Output of a DFT surrogate for materials that may not exist.

1. Cd3Te2S in Cc, #9: ML-HSE06 predicted band gap 1.55 eV
2. Y3InRh4O12 in Pmc2_1, #26: ML-G0W0 with spin-orbit coupling predicted band gap 2.02 eV
3. Na4CaTi3N6 in P3m1, #156: ML-HSE06 predicted band gap 1.59 eV
4. RbNbO2 in P63/mmc: ML-HSE06 predicted band gap 1.70 eV